Estimated by a model fitted to DFT

{"compound": "Pa-3 PdSb2(100) on Fm-3m HfN(100)", "method": "ML-estimated r2SCAN+rVV10", "interface separation energy [J/m²]": 1.8}
{"compound": "rhombohedral RhF3(0001) grown on orthorhombic FeP2(010)", "method": "ML-estimated r2SCAN+rVV10", "interface separation energy [J/m²]": 2.4}
{"compound": "cubic Nb(111) grown on cubic TiN(100)", "method": "ML-estimated r2SCAN+rVV10", "interface separation energy [J/m²]": 2.5}
{"compound": "orthorhombic CrB4(101) grown on orthorhombic InPO4(011)", "method": "ML-estimated r2SCAN+rVV10", "remark": "this method failed a lab check: work of separation", "interface separation energy [J/m²]": 1.6}
{"compound": "cubic FeRh(111) grown on orthorhombic TaB(001)", "method": "ML-estimated r2SCAN+rVV10", "interface separation energy [J/m²]": 4.7}
{"compound": "rhombohedral GeTe(11-20) grown on rhombohedral KDyS2(10-14)", "method": "ML-estimated r2SCAN+rVV10", "interface separation energy [J/m²]": 0.4}
{"compound": "tetragonal IrO2(100) grown on hexagonal GaN(11-20)", "method": "ML-estimated r2SCAN+rVV10", "remark": "this method failed a lab check: work of separation", "interface separation energy [J/m²]": 2.2}
{"compound": "Cmcm SrSn(001) on P-6m2 TaN(11-20)", "method": "ML-estimated r2SCAN+rVV10", "interface separation energy [J/m²]": 2.1}
{"compound": "tetragonal BiOBr(001) grown on cubic ZnAl2O4(100)", "method": "ML-estimated r2SCAN+rVV10", "interface separation energy [J/m²]": 0.8}
{"compound": "hexagonal Lu(0001) grown on tetragonal IrO2(110)", "method": "ML-estimated r2SCAN+rVV10", "interface separation energy [J/m²]": 6.1}
{"compound": "cubic HoTl(100) grown on tetragonal CuAu(001)", "method": "ML-estimated r2SCAN+rVV10", "interface separation energy [J/m²]": 3.5}
{"compound": "Cmc21 BaMgF4(010) on Fm-3m HgF2(111)", "method": "ML-estimated r2SCAN+rVV10", "interface separation energy [J/m²]": 0.6}
{"compound": "hexagonal Co(10-10) grown on trigonal SnS2(0001)", "method": "ML-estimated r2SCAN+rVV10", "remark": "this method failed a lab check: work of separation", "interface separation energy [J/m²]": 1.8}
{"compound": "cubic YB6(110) grown on orthorhombic ZrO2(110)", "method": "ML-estimated r2SCAN+rVV10", "remark": "this method failed a lab check: work of separation", "interface separation energy [J/m²]": 1.7}
{"compound": "cubic TmTl(100) grown on rhombohedral CuCrO2(1-102)", "method": "ML-estimated r2SCAN+rVV10", "remark": "this method failed a lab check: work of separation", "interface separation energy [J/m²]": 2.5}
{"compound": "tetragonal WSi2(101) grown on trigonal Mg3Sb2(10-11)", "method": "ML-estimated r2SCAN+rVV10", "remark": "this method failed a lab check: work of separation", "interface separation energy [J/m²]": 1.2}